Machine-learning estimates, not calculations

YPt2 (100) (Fd-3m) deposited on GdTaO4 (001) (P2/c) by estimated r2SCAN+rVV10 (remark: this method failed a lab check: work of separation) → ideal work of separation 1.54 J m-2